Approximate values from a learned model for real and hypothetical materials (not simulated directly)

* Sb2As2OSe2S3 (P2_1, No. 4): ML-r²SCAN Debye temperature from the mean lattice vibrational frequency 360 K
* MnNi2 (P-3m1): ML-r²SCAN Debye temperature from the mean lattice vibrational frequency 391 K
* Li2ZnTiO4 (Pc): ML-r²SCAN Debye temperature from the mean lattice vibrational frequency 749 K
* potassium sulfide (Im-3m, No. 229): ML-r2SCAN+rVV10 Debye temperature from the mean lattice vibrational frequency 245 K
* AlInSr2S5 (P2_1, No. 4): ML-r²SCAN Debye temperature from the mean lattice vibrational frequency 378 K
* HfLu2K2O6 (C2/m, No. 12): ML-r²SCAN Debye temperature from the mean lattice vibrational frequency 556 K
* Ca2V2O7 (P-1): ML-r²SCAN Debye temperature from the mean lattice vibrational frequency 738 K
* iridium triphosphide (Im-3, No. 204): ML-r²SCAN Debye temperature from the mean lattice vibrational frequency 610 K
* FeBiSeO6 (P-1, No. 2): ML-r²SCAN Debye temperature from the mean lattice vibrational frequency 705 K
* Cu6Fe6O17 (P312, No. 149): ML-r²SCAN Debye temperature from the mean lattice vibrational frequency 670 K
* Sr3NF3 (R-3): ML-r²SCAN Debye temperature from the mean lattice vibrational frequency 392 K
* BaCaAg2P2 (P-3m1): ML-r2SCAN+rVV10 Debye temperature from the mean lattice vibrational frequency 279 K
* YBF6 (Fm-3m, No. 225): ML-r²SCAN Debye temperature from the mean lattice vibrational frequency 710 K
* TaAlZn2N4 (Pmn2_1, No. 31): ML-r²SCAN Debye temperature from the mean lattice vibrational frequency 771 K
* Ta2SiB2 (Pmmn): ML-r²SCAN Debye temperature from the mean lattice vibrational frequency 708 K
* CrNaCl4 (Imma, No. 74): ML-r2SCAN+U Debye temperature from the mean lattice vibrational frequency 362 K